Machine-learning estimates, not calculations

estimated r2SCAN+rVV10 run on TaNi₂(001)/MoN(101̄0) junction finished: separation work = 3.8 J/m^2
estimated r2SCAN+rVV10 run on LaS(100)/Mo₃Si(110) junction finished: separation work = 2.53 J/m^2